Estimates from a network trained on simulations for real and hypothetical materials.

Calculations on amorphous Ge40Si15Ga6Se39 with ML-r2SCAN+D3 (remark: a learned potential made the glass) yield an estimated band gap excluding tail states of 1.42 eV.
With ML-r2SCAN+D3, we obtain for amorphous Ga18Si36As46 (at.%) (remark: a learned potential made the glass) an estimated band gap excluding tail states of 1.72 eV.